Estimates for ideal, clean interfaces

Pm-3m yttrium hexaboride (111) on a P63/mmc samarium (0001) substrate was studied in surrogate r2SCAN+rVV10, where its work of separation equals 2.5 J/m².

Within surrogate r2SCAN+rVV10, Fm-3m silver (110) on an I-42d silver gallium selenide (101) substrate (remark: this method failed a lab check: work of separation) is found to have a work of separation of 1.22 J/m².

Within surrogate r2SCAN+rVV10, Pnnm PtGe2(101) on Pm-3m ErMg(110) is found to have a work of separation of 3.04 J/m².

Within surrogate r2SCAN+rVV10, Re(0001) on YTaO4(−111) (M′-fergusonite structure) (remark: this method failed a lab check: a work of adhesion's change between two substrates) is found to have a work of separation of 1.5 J/m².

Within surrogate r2SCAN+rVV10, P63mc molybdenum mononitride (10-11) on a P-6m2 tungsten carbide (10-10) substrate is found to have a work of separation of 4.3 J/m².

Within surrogate r2SCAN+rVV10, Cmcm CaAg (010) on a Pnma trinickel boride (010) substrate is found to have a work of separation of 2.63 J/m².

Within surrogate r2SCAN+rVV10, P63/mmc Co(10-10) on P213 RuSi(100) (remark: this method failed a lab check: work of separation) is found to have a work of separation of 3.58 J/m².

Within surrogate r2SCAN+rVV10, C2/c Ta6S(001) on P42/nmc ZrO2(100) (remark: this method failed a lab check: work of separation) is found to have a work of separation of 2.64 J/m².

Within surrogate r2SCAN+rVV10, R-3m PdCoO2(01-12) on Im-3m Ta(100) is found to have a work of separation of 3.88 J/m².

Within surrogate r2SCAN+rVV10, Fm-3m scandium monosulfide (100) on a Fd-3m silicon (100) substrate (remark: this method failed a lab check: work of separation) is found to have a work of separation of 1.97 J/m².

Fd-3m ZrMo2 (111) on a P21/m hafnium triselenide (001) substrate was studied in surrogate r2SCAN+rVV10 (remark: this method failed a lab check: work of separation), where its work of separation equals 2.71 J/m².

I-42m Cu2ZnGeSe4(001) on Fm-3m CaS(100) was studied in surrogate r2SCAN+rVV10, where its work of separation equals 0.75 J/m².